germanium(110) contacted by chromium diphosphide
functional: ML-r²SCAN with HSE06 band edges
remark: this method failed a lab check
n-type Schottky barrier height: 0.51 eV

aluminum nitride (10-10) contacted by YGa<sub>2</sub>
functional: ML-r²SCAN with HSE06 band edges
remark: this method failed a lab check
n-type Schottky barrier height: 2.42 eV